# Estimates from a network trained on simulations

- Ti impurity in Cu at T = 500 K: ML-r²SCAN GB segregation free energy -0.45 eV
- Hg impurity in Al at T = 550 K: ML-r²SCAN GB segregation free energy -0.44 eV
- La impurity in Ag at T = 700 K: ML-r²SCAN GB segregation free energy -0.91 eV
- C impurity in W at T = 600 K: ML-r²SCAN GB segregation free energy -2.84 eV
- V in Pt at 900 K: ML-r²SCAN GB segregation free energy 0.02 eV
- Sb impurity in Ti at T = 400 K: ML-r²SCAN GB segregation free energy -0.33 eV
- Y impurity in Au at T = 850 K: ML-r²SCAN GB segregation free energy -0.39 eV
- Rh impurity in Cu at T = 450 K: ML-r²SCAN GB segregation free energy -0.13 eV
- Tl impurity in Ir at T = 600 K: ML-r²SCAN GB segregation free energy -1.14 eV
- K impurity in Ni at T = 900 K: ML-r²SCAN GB segregation free energy -1.96 eV
- Ba in Al at 700 K: ML-r²SCAN GB segregation free energy -2.22 eV
- H impurity in Al at T = 650 K: ML-r²SCAN GB segregation free energy -0.19 eV
- In impurity in Ru at T = 550 K: ML-r²SCAN GB segregation free energy -0.74 eV
- Be in Ni at 800 K: ML-r²SCAN GB segregation free energy -0.38 eV
- Br impurity in Ta at T = 600 K: ML-r²SCAN GB segregation free energy -1.57 eV
- O impurity in W at T = 600 K: ML-r²SCAN GB segregation free energy -3.16 eV